crystal	symmetry	method	conduction-band effective mass [m₀]
Ca₉As₂P₄O₂₄	C2/m	ML-r²SCAN	0.81
KMoO3(OH)	P21/c	ML-r²SCAN	8.1
B₄H₁₀ (tetraborane)	P2₁	ML-r2SCAN+rVV10	1.87
Y₃PS₆	Pm	ML-r2SCAN+rVV10	0.74
Pb₃AsO₄Br₃	R3m	ML-r2SCAN+rVV10	0.88
NiSrP₂O₇	P2₁/c	ML-r2SCAN+U	36
SnRuK₂S₄	Fddd	ML-r2SCAN+rVV10	2.9
Bi₂SeSF₂	P3̄m1	ML-r²SCAN	0.29
YRbGe₂Te₃Se₃	P1	ML-r2SCAN+rVV10	0.67
MoV₂O₇	Cc	ML-r2SCAN+U	2.61
SnLuTmBaO₇	P1̄	ML-r²SCAN	0.76
Be₂AgRbF₆	C2/c	ML-r²SCAN	0.71
Mg3Ga3SbSi2S14	Pna21	ML-r²SCAN	1.80
Cs₂SiS₄	C2/m	ML-r2SCAN+rVV10	1.69
Ni₂PbRb₃F₉	P3̄m1	ML-r2SCAN+U	5.0
Mo₂GaFrO₈	P3̄	ML-r2SCAN+U	5.3
ZrCrAgS₄	Cm	ML-r²SCAN	0.88
Tl₃Br₇	Cmce	ML-r2SCAN+rVV10	1.17
TmHS	I4cm	ML-r²SCAN	0.37
Ge₁₂H₂₀ClN₅	P1̄	ML-r2SCAN+rVV10	1.50
Sm2Hg2W3O12(SeO4)	P1	ML-r2SCAN+rVV10	2.54
Sr3CoNbO7	Fmm2	ML-r2SCAN+U	0.67
Zn₃Rb₂SiP₄	Cmmm	ML-r²SCAN	0.33
Sb4Se5S	Pmn21	ML-r2SCAN+rVV10	0.37